Values estimated by a neural network:

With ML-DFT-r2SCAN, we obtain for Ag2Ir5AuSi2 [P4/mbm] a plasmonic figure of merit −ε′/ε″ at 633 nm of 0.22.
With ML-DFT-r2SCAN, we obtain for CdCTeO5 [Pbca, No. 61] a cV(298 K) of 0.417 kJ/(kg K).
With ML-DFT-r2SCAN, we obtain for Zr2Mo4Ga3C3 [C2/c, No. 15] an electronic density of states at the Fermi level N(EF) of 0.468 per eV per atom.
With ML-DFT-r2SCAN, we obtain for Cr3MnRu2 [P4/mmm, No. 123] an Im ε_inter at ħω = 1.25 eV of 41.4.
With ML-DFT-r2SCAN, we obtain for Li7SbO6 [R3, No. 146] a hole effective mass mh* in the (001) plane of 5.5 m_0.
Calculations on Li2ZnBr4 [I-42m, No. 121] with ML-r²SCAN+rVV10 yield an electron DOS mass mde of 0.42 m_0.
With ML-DFT-r2SCAN, we obtain for a (211) slab of MgTe [Fm-3m, No. 225] an estimated surface gap of 1.33 eV.
Calculations on LiYBi [P21/m] with ML-r²SCAN+rVV10 yield a Young's modulus of 81 GPa.
Calculations on Hf12Zr4CuPt3 [Pm-3m, No. 221] with ML-DFT-r2SCAN yield a visible transmittance T_vis at a film thickness of 10 nm of 20.6 %.
Calculations on Sr3MnAl2Ni11Pt [R-3m] with ML-DFT-r2SCAN yield an Im ε_inter at ħω = 0.75 eV of 52.
Calculations on Mg3Sc3Ga2CoAg6 [C2, No. 5] with ML-DFT-r2SCAN yield an Im ε_inter at ħω = 1.5 eV of 22.3.
Calculations on ordered BeTe0.8Se0.2 [R-3m, No. 166] with ML-HSE06+D3 yield a density ρ of 5.23 g/cm^3.